Approximate values from a learned model for possibly hypothetical materials (not calculations).

compound	symmetry	theory	energy separation to the next conduction band [eV]
C8H10Br2N6O2Fe	P-1	ML-r²SCAN+rVV10	0.09
C11H16FBr3O6S2	P-1	ML-r²SCAN+rVV10	0.05
CuZnGaSe3	Cm	ML-DFT (r2SCAN)	1.58
ThGa2O5	C2/c, no. 15	ML-DFT (r2SCAN)	1.11
InB4Sb5	Imm2	ML-r²SCAN+rVV10	0.22
Ba2HfTi3SnPtO14	R-3m, no. 166	ML-DFT (r2SCAN)	0.05
CaSiF6	P-31c	ML-DFT (r2SCAN)	0.97
TlAl2S3	P-3m1, no. 164	ML-DFT (r2SCAN)	0.73
Ir2H6S2	P21/c	ML-r²SCAN+rVV10	0.16
Ge2PRhS5	P21/c, no. 14	ML-DFT (r2SCAN)	0.03
Sr3SbBO3	P63/mmc, no. 194	ML-r²SCAN+rVV10	0.00
CsInBi2C2O9	R-3, no. 148	ML-DFT (r2SCAN)	0.48
C15H12Cl4O4	P-1, no. 2	ML-r²SCAN+rVV10	0.05
Ba4CaTe5	R-3m, no. 166	ML-r²SCAN+rVV10	0.55
Ba12Ra8V10O45	R3c, no. 161	ML-DFT (r2SCAN)	0.01
C8H7MgFO6	P-1	ML-r²SCAN+rVV10	0.07
Ba2MgO2At2	C2/m, no. 12	ML-r²SCAN+rVV10	0.50
CsScS2	C2/c	ML-r²SCAN+rVV10	0.13
CaGaTaO5	C2/c, no. 15	ML-DFT (r2SCAN)	0.30
RbSrNbS4	P21/m, no. 11	ML-r²SCAN+rVV10	0.15
Li4ScSbSe6	P21, no. 4	ML-DFT (r2SCAN)	1.01
CsK2BrF2	P21/m, no. 11	ML-r²SCAN+rVV10	1.09
AuSc31Se32S16	C2/m, no. 12	ML-DFT (r2SCAN)	0.70
K3Na3HgCl8	R-3m, no. 166	ML-r²SCAN+rVV10	2.98